| crystal | theory | remark | formation energy per atom [eV per atom] |
|---|---|---|---|
| amorphous 49.5Nb2O5–22.9Ta2O5–18.1La2O3–9.5BaO (mol%) | ML-r2SCAN+rVV10 | a learned potential made the glass | -3.12 |
| amorphous Bi67Ti17Ta16 oxide | ML-r2SCAN+rVV10 | a learned potential made the glass | -2.05 |
| amorphous 75.8SiO2–14.3Al2O3–9.9P2O5 (mol%) | ML-r2SCAN+rVV10 | a learned potential made the glass | -2.90 |
| amorphous 75.4Ta2O5–24.6HfO2 (mol%) | ML-r2SCAN+rVV10 | a learned potential made the glass | -3.11 |
| a-Si28Sb10Se28S34 | ML-r2SCAN+rVV10 | a learned potential made the glass | -0.46 |
| amorphous Hf78Lu22 oxynitride with 50% N | ML-r2SCAN+rVV10 | a learned potential made the glass | -2.71 |
| amorphous 73.4HfO2–26.6Ta2O5 (mol%) | ML-r2SCAN+rVV10 | a learned potential made the glass | -3.42 |
| amorphous Sn50Zn26Hf24 oxide | ML-r2SCAN+rVV10 | a learned potential made the glass | -2.22 |
| amorphous 66.3SiO2–9.1Ta2O5–19.4SrO–5.1Sc2O3 (mol%) | ML-r2SCAN+rVV10 | a learned potential made the glass | -3.13 |
| Fe59Co16B18Mo7 metallic glass | ML-r²SCAN | a learned potential made the glass | 0.06 |
| amorphous 65HfO2–25ZrO2–10SiO2 (mol%) | ML-r2SCAN+rVV10 | a learned potential made the glass | -3.64 |
| Co71W29 metallic glass | ML-r²SCAN | a learned potential made the glass | 0.25 |